Ca2ScC2O6F3 (#60), at 300 kelvin by ML-DFT-r2SCAN → frequency at which the normalised accumulated lattice thermal conductivity reaches 90% 208 1/cm
MgCo5Sc12 (#71) by ML-DFT-r2SCAN → quasi-static Q_LSPR (−ε1/ε2) at 633 nm 0.08
FeSbMgO5 (#15) by ML-r²SCAN+U → Young's modulus of elasticity 144 GPa
C6H7InN4 (#2) by ML-r²SCAN + spin-orbit coupling → conduction-band spin-splitting coefficient α 0.0000 eV Å
RhGa3Ge3 (#63) by ML-DFT-r2SCAN → light transmittance τv of a 10 nm layer 12.2 %
amorphous Cu88Ge7Te5 oxide by ML-r²SCAN+rVV10 (remark: a learned potential made the glass) → average distance between bonded atoms 2.053 angstrom
TlTi6Hf3La2C4 (#186) by ML-DFT-r2SCAN → imaginary part of the interband dielectric function at 0.75 eV 42.7
ZnAu4Cu2 (#139) by ML-DFT-r2SCAN → imaginary part of the interband dielectric function at 3 eV 7.50
AlGa2Sb3 (#36) by ML-r²SCAN+rVV10 → Young's modulus of elasticity 82 GPa
In2W3O12 (C2/c), at 300 K by ML-DFT-r2SCAN → frequency at which the normalised accumulated lattice thermal conductivity reaches 50% 39.3 1/cm
BeZnS2 (#156) by ML-r²SCAN + spin-orbit coupling → valence-band spin splitting 0.02 meV
Al4CaBaO8 (#44) by ML-r²SCAN shifted to the HSE06 gap → direct-transition absorption onset at α = 10 × 10⁴ cm⁻¹ 7.50 eV